SnY2F8 (Fmm2) | ML-DFT-r2SCAN (remark: without LO-TO splitting) | top zone-centre optical mode: 486 cm⁻¹
BeZrN2 (R-3m) | ML-DFT-r2SCAN (remark: without LO-TO splitting) | top zone-centre optical mode: 801 cm⁻¹
ULa4O8 (C2/c) | ML-r2SCAN+U (remark: without LO-TO splitting) | top zone-centre optical mode: 565 cm⁻¹
PH4F (F-43m) | ML-r2SCAN+rVV10 (remark: without LO-TO splitting) | top zone-centre optical mode: 2657 cm⁻¹
Na2ZnSnS4 (C2) | ML-r2SCAN+rVV10 (remark: without LO-TO splitting) | top zone-centre optical mode: 366 cm⁻¹
CdMnSnO4 (P4122) | ML-r2SCAN+U (remark: without LO-TO splitting) | top zone-centre optical mode: 634 cm⁻¹
CsTmZnSe3 (Cmcm) | ML-r2SCAN+rVV10 (remark: without LO-TO splitting) | top zone-centre optical mode: 233 cm⁻¹
Ac3Cr4BiS12 (C222) | ML-DFT-r2SCAN (remark: without LO-TO splitting) | top zone-centre optical mode: 380 cm⁻¹